Values estimated by a neural network for known or invented materials.

TaVO5 (tantalum vanadium oxide) [P2_1/c], Ta and V on each other's sites, charge: 0 / ML-r²SCAN / energy to exchange two nearby atoms 1.6 eV
Mo-Cu compound Mo3Cu [Pm-3n], Cu and Mo on each other's sites, charge: 0 / ML-r²SCAN / energy to exchange two nearby atoms 1.0 eV
monoclinic SrNb2O6, Sr and Nb on each other's sites, charge: 0 / ML-r²SCAN / energy to exchange two nearby atoms 4.3 eV
ordered Ga0.875Al0.125N [Cm], Al and Ga on each other's sites, charge: 0 / ML-r²SCAN / energy to exchange two nearby atoms -0.1 eV
Hf-Al-Co-Pd compound HfAl4Co2Pd [R3m], Al and Co on each other's sites, charge: 0 / ML-r²SCAN / energy to exchange two nearby atoms 1.1 eV
ordered Ca3.5Sr0.5PtO6 [C2], Ca and Sr on each other's sites, charge: 0 / ML-r²SCAN / energy to exchange two nearby atoms -0.1 eV
BaCoC2 [Cc], Co and Ba on each other's sites, charge: 0 / ML-r²SCAN / energy to exchange two nearby atoms 6.5 eV
Ca2Rh12P7 (calcium rhodium phosphide) [P-6], Rh and Ca on each other's sites, charge: 0 / ML-r²SCAN / energy to exchange two nearby atoms 3.1 eV
Ta-Ru compound TaRu [Pm-3m], Ru and Ta on each other's sites, charge: 0 / ML-r²SCAN / energy to exchange two nearby atoms 0.9 eV
SiAs3 [Im-3], As and Si on each other's sites, charge: 0 / ML-r²SCAN / energy to exchange two nearby atoms 1.1 eV
Sc-Hf-Zn compound ScHfZn3 [Cmcm], Zn and Hf on each other's sites, charge: 0 / ML-r²SCAN / energy to exchange two nearby atoms 1.6 eV
Ca-Ni-In compound CaNiIn2 [Cmcm], Ni and In on each other's sites, charge: 0 / ML-r²SCAN / energy to exchange two nearby atoms 1.5 eV
Ca-Pd-Cu compound Ca2Pd2Cu [Fdd2], Pd and Cu on each other's sites, charge: 0 / ML-r²SCAN / energy to exchange two nearby atoms 0.4 eV
Pt-Os compound Pt7Os [Fm-3m], Os and Pt on each other's sites, charge: 0 / ML-r²SCAN / energy to exchange two nearby atoms 0.0 eV
ordered Hf3Sn1.5Ge0.5 [P4/mbm], Hf and Sn on each other's sites, charge: 0 / ML-r²SCAN / energy to exchange two nearby atoms 2.4 eV
K4NdEr3Te8 (potassium neodymium erbium telluride) [R-3m], Er and Nd on each other's sites, charge: 0 / ML-r2SCAN+rVV10 / energy to exchange two nearby atoms -0.1 eV
As2Mn3ScS8 [C2/m], Mn and Sc on each other's sites, charge: 0 / ML-r²SCAN / energy to exchange two nearby atoms -0.1 eV
MgMn2As2 (magnesium manganese arsenide) [P-3m1], Mg and Mn on each other's sites, charge: 0 / ML-r²SCAN / energy to exchange two nearby atoms 0.9 eV
Sc3C4 (scandium carbide) [Immm], C and Sc on each other's sites, charge: 0 / ML-r²SCAN / energy to exchange two nearby atoms 7.3 eV
CdGaAsSe [R3m], Ga and Cd on each other's sites, charge: 0 / ML-r2SCAN+rVV10 / energy to exchange two nearby atoms 0.3 eV
full-Heusler Co2FeGa, Fe and Ga on each other's sites, charge: 0 / ML-r²SCAN / energy to exchange two nearby atoms 0.6 eV
AgZnAsS3 [Cc], Ag and Zn on each other's sites, charge: 0 / ML-r²SCAN / energy to exchange two nearby atoms 0.5 eV
ZrW2O8 (zirconium tungsten oxide) [C2/m], W and Zr on each other's sites, charge: 0 / ML-r2SCAN+rVV10 / energy to exchange two nearby atoms 2.6 eV
Gd2TeO6 [C2/c], Gd and Te on each other's sites, charge: 0 / ML-r²SCAN / energy to exchange two nearby atoms 3.6 eV
Hg2GeSe3 [Cc], Ge and Hg on each other's sites, charge: 0 / ML-r2SCAN+rVV10 / energy to exchange two nearby atoms 0.6 eV
SrTiN2 (strontium titanium nitride) [I4_1/amd], Sr and Ti on each other's sites, charge: 0 / ML-r²SCAN / energy to exchange two nearby atoms 3.6 eV
NbSbNCl7 [P2_1/c], Cl and N on each other's sites, charge: 0 / ML-r2SCAN+rVV10 / energy to exchange two nearby atoms 3.1 eV
GeSb4Se8 [F-43m], Sb and Ge on each other's sites, charge: 0 / ML-r2SCAN+rVV10 / energy to exchange two nearby atoms 0.9 eV
Cu3As2P2S8O2 [P-1], As and Cu on each other's sites, charge: 0 / ML-r²SCAN / energy to exchange two nearby atoms 2.0 eV
Cu2CdHfTe4 (copper cadmium hafnium telluride) [I-42m], Cd and Cu on each other's sites, charge: 0 / ML-r2SCAN+rVV10 / energy to exchange two nearby atoms 0.2 eV
Ni7GeSi2 [I4/mmm], Ni and Ge on each other's sites, charge: 0 / ML-r²SCAN / energy to exchange two nearby atoms 1.4 eV
Y4PS3 [Cmmm], S and P on each other's sites, charge: 0 / ML-r2SCAN+rVV10 / energy to exchange two nearby atoms 0.4 eV